Na3MgAl3Ni2H18 (space group P-1) by ML-HSE06 → estimated band gap 2.8 eV